{"formula": "R-3m MgAl2Se4(0001) on Pnnm FeAs2(101)", "xc": "ML-r2SCAN+rVV10", "remark": "this method failed a lab check", "work of interfacial separation [J/m2]": 0.3}